# Machine-learning estimates for real and hypothetical materials

ML-r2SCAN and HSE06 run on SrLaYO4 (space group Fd-3m) finished: static permittivity = 15.1